Neural-network predictions for known or invented materials:

formula  space group  functional  ε2^inter(3 eV)
Be1 La1 Ni2 Si1  Imm2  ML-r2SCAN  11
As1 P1  R3m  ML-r2SCAN+rVV10  23
Ge2 Pd5 Y1  I4/mmm  ML-r2SCAN  13
Ga1 Ru3 Sb4 Sr2  P-4m2  ML-r2SCAN  8
In3 Ir4 Pd5 Sn2 Zr2  Cm  ML-r2SCAN  15
As1 Ca1 Hf1 Sn1  P-6m2  ML-r2SCAN  11
Cu1 Hf1 S4 Sn1  Imma  ML-r2SCAN  6.5
In3 Zr5  P6_3/mcm  ML-r2SCAN  11
Sr4YTi5O15  C2/m  ML-r2SCAN+U  0.44
Co2 Ti1 Zn2  I4/mmm  ML-r2SCAN  21
TiTaPRh  P4mm  ML-r2SCAN  17
BiRuPF  P2/m  ML-r2SCAN  14
In2 Mg6 Pd1  P-62m  ML-r2SCAN  7.7
In5 Ni2 Sc1  I4/mmm  ML-r2SCAN  18
Cu1 Mn2 Pt4  Amm2  ML-r2SCAN  17
Ba1 Pd1 Rh1 Te1  P4_2nm  ML-r2SCAN+rVV10  8
Al1 As2 La5  I4/mcm  ML-r2SCAN  9
Ge2 Mg3 Rh9 Sn3  P-62m  ML-r2SCAN  10
Sr2CaLa  P4mm  ML-r2SCAN  3.4
Ca4PdAu3  Fd-3m  ML-r2SCAN  4.8
Mg3 Ni4 Y1  P4/mmm  ML-r2SCAN  10
In2Ni3Sb4  P-4m2  ML-r2SCAN  16
Al3 La1 Pt9  C2/m  ML-r2SCAN  15
Ag4 Ca2 Pd3  Fmmm  ML-r2SCAN  8